Estimates, from a fitted model

Columns: ML-estimated static dielectric constant ε(0); ML-estimated formation enthalpy [eV/atom]; ML-estimated volume per atom [Å³ per atom]; ML-estimated thermal conductivity [W/(cm K)]
In2Ru2O7: 17, -1.49, 11.38, 0.056
Ba4EuB3SeO12: 12, -2.93, 14.57, 0.021
Hf0.1Ti0.9O2: 51, -3.31, 10.83, 0.039
TbSr0.8Ba1.2Sm0.018NbO6.04: 36, -3.40, 14.85, 0.017
Rb2V4S9: 12, -1.11, 22.7, 0.012
TiZn3RuO7 [I4mm, no. 107]: 22, -1.98, 11.12, 0.023
ZnGeSe3: 11, -0.55, 24.4, 0.017
NiSCO: 6.3, -0.52, 15.97, 0.057
Bi2Ru2SeS10: 20, -0.37, 21.1, 0.020
BaSiBeO4: 9, -3.33, 12.74, 0.034
EuTiVO6: 20, -3.10, 12.62, 0.031
YbH3: 14, -0.51, 9.41, 0.052
Ti0.125Ge0.125Mg0.25Te0.25Sn0.25O2: 16, -2.03, 11.12, 0.065
Nd6WO12: 22, -3.49, 14.90, 0.019
KYSe2: 11, -2.02, 28.6, 0.032
Sr2Cu2Ge3H4O12: 8.0, -1.83, 11.91, 0.021
Sr4YB3O10: 10, -3.26, 13.62, 0.016
O3TbTi: 15, -3.58, 11.66, 0.031
BaHOF: 11, -2.78, 14.86, 0.023
GdNbSe6Ti: 29, -1.29, 23.1, 0.013
Zr2Mn3F14: 7.2, -3.49, 15.36, 0.018
Ba2NiGe2O7: 9, -2.40, 16.06, 0.026
NaCd2C9SN13: 5.5, 0.21, 15.60, 0.025
Co3Te4O10F2: 11, -1.36, 13.83, 0.015